ML-HSE06 gives an oxygen self-interstitial (O_i) in Ca1 Cu2 Hf1 O4 in Pnnm (remark: further charges may be stable) a transition level above valence band (+1/0) of 0.6 eV. ML-r2SCAN with HSE06 band edges gives silicon replacing beryllium (Si_Be) in Be4 Li1 P3 in P312 (remark: further charges may be stable) a transition level above valence band (+1/0) of 1.2 eV. ML-r2SCAN with HSE06 band edges predicts that a molybdenum self-interstitial (Mo_i) in Al1 Bi1 Mo1 O6 in Pna21 (remark: further charges may be stable) has a transition level above valence band (+1/0) of 2.9 eV. ML-DD-RSH-CAM predicts that a hydrogen interstitial defect (H_i) in silver gallium oxide (AgGaO2) in R-3m (remark: further charges may be stable) has a transition level above valence band (+1/0) of 2.6 eV. ML-HSE06 gives a lithium self-interstitial (Li_i) in Ba1 Li4 P2 in R-3m (remark: further charges may be stable) a transition level above valence band (+1/0) of 1.4 eV. ML-HSE06 gives a missing selenium atom (V_Se) in Ag1 K1 Se1 in Pnma (remark: further charges may be stable) a transition level above valence band (+1/0) of 0.6 eV. ML-HSE06 gives chlorine replacing oxygen (Cl_O) in Lu1 O2 in P-3m1 (remark: further charges may be stable) a transition level above valence band (+1/0) of 2.0 eV. ML-r2SCAN with HSE06 band edges gives nitrogen replacing germanium (N_Ge) in Ge5 Si11 in P1 (remark: further charges may be stable) a transition level above valence band (+1/0) of 0.1 eV.